I4/mmm Ba2ZnN2(001) on Pm-3m RbCaF3(110)
functional: ML-r2SCAN+rVV10 with HSE06 band edges
valence band offset of the film with respect to the substrate: 6.82 eV